# Estimates from a network trained on simulations for materials that may not exist

| Crystal | Symmetry | System | Functional | Remark | (+1/0) donor level above the valence band [eV] |
|---|---|---|---|---|---|
| Ba₂Bi₂S₅ | C2/m, no. 12 | Bi-on-Ba antisite defect (Bi_Ba) | ML-r2SCAN with HSE06 band edges | further charges may be stable | 1.65 |